1. crystalline ZrC on amorphous Al2O3: ML-DFT (r2SCAN) (remark: a learned potential made the glass) unrelaxed W$_{ad}$ 1.63 J m⁻²
2. crystalline NbTaC$_2$/HfO$_2$ interface: ML-DFT (r2SCAN) (remark: a learned potential made the glass) unrelaxed W$_{ad}$ 1.80 J m⁻²
3. crystalline LuN/HfSiO$_4$ interface, with 4.5 interfacial O atoms per nm²: ML-DFT (r2SCAN) (remark: a learned potential made the glass) unrelaxed W$_{ad}$ 3.05 J m⁻²
4. crystalline Nb$_3$ReHf$_4$/Al$_2$O$_3$ interface: ML-DFT (r2SCAN) (remark: a learned potential made the glass) unrelaxed W$_{ad}$ 3.70 J m⁻²